We used a machine-learned model to estimate what the named method would give for every value below; these are not calculations or measurements. Some random noise has been added.

Note on a Cl–Na defect pair (Cl$_\text{i}$–Na$_\text{i}$) in beta-Ga$_2$O$_3$: complex binding energy for neutral pair from neutral constituents (isolated defects minus complex) with estimated HSE is 2.7 eV.
Estimated HSE binding energy E_b (neutral defects, positive means attraction) for Sc on Zr's site next to Si on O's site in monoclinic ZrO2 (P21/c): about 1.30 eV.
Result for the Ta₅Si₃/Si (111) heterointerface hosting an extra nickel atom between lattice sites (remark: an idealized interface), estimated r²SCAN level, segregation energy: -1.5 eV.
Modelling an interstitial oxygen atom located at the SiGe (110)/LaGe (relaxed from COD 7222537) boundary (remark: an idealized interface) with estimated r²SCAN, one finds that the best-site segregation energy is -3.8 eV.
The value we adopt for the estimated r²SCAN interfacial dopant segregation energy of HfN on SiGe (110) with sodium at an interstitial site at the interface (remark: an idealized interface) is -1.06 eV.
